Sr6CaTi(BO3)6 [R-3] by ML-r²SCAN+rVV10 => bulk modulus B0 86 GPa
interface of ZnTe₀.₃₁₂₅Se₀.₆₈₇₅ with In₀.₅₆₂₅Al₀.₃₁₂₅Ga₀.₁₂₅As₀.₅Sb₀.₅, (110) orientation, at the in-plane lattice constant of Ge by ML-HSE06 with spin–orbit coupling (remark: this method failed a lab check) => conduction band discontinuity ΔEc (positive if higher in In₀.₅₆₂₅Al₀.₃₁₂₅Ga₀.₁₂₅As₀.₅Sb₀.₅) -0.41 eV